Compound & Symmetry & Theory & Predicted bandgap [eV] \\
\hline
orthorhombic LiFeSb2O7 & C222_1, No. 20 & ML-HSE06 & 3.34 \\
rhombohedral WMo2C3 & R3c, No. 161 & ML-HSE06 & 0.00 \\